Neural-network predictions:

With ML-DFT-PBEsol, we obtain for Pt2Nb [Immm, #71] a modulus of rigidity of 121 GPa.

Calculations on InV2Sr2SbH2O12 [R3, #146] with ML-r2SCAN+rVV10 yield a modulus of rigidity of 37.3 GPa.

With ML-r2SCAN+rVV10, we obtain for PuCe2Rb3S6 [C2/m, #12] a modulus of rigidity of 24.1 GPa.

With ML-r2SCAN+rVV10, we obtain for Pt2SnSi2 [I4/mmm] a modulus of rigidity of 37.8 GPa.

With ML-DFT (r2SCAN), we obtain for RhHf4N3 [Pm, #6] a modulus of rigidity of 114 GPa.

With ML-DFT (r2SCAN), we obtain for Al2GeO2N2 [P4122] a modulus of rigidity of 161 GPa.

With ML-DFT (r2SCAN), we obtain for MoReFeMn [P4/nmm, #129] a modulus of rigidity of 102 GPa.

With ML-DFT (r2SCAN), we obtain for ZnCaO2 [Pna21, #33] a modulus of rigidity of 21.8 GPa.

With ML-DFT (r2SCAN), we obtain for Al2Pd6P [Cmc21, #36] a modulus of rigidity of 43.2 GPa.

With ML-DFT (r2SCAN), we obtain for Sn7GaCu4Ni4 [P-43m, #215] a modulus of rigidity of 41.6 GPa.

With ML-r2SCAN+rVV10, we obtain for CdSeHI [P63mc, #186] a modulus of rigidity of 8.6 GPa.

With ML-r2SCAN+rVV10, we obtain for ZrNbSe4 [P2/m, #10] a modulus of rigidity of 25.4 GPa.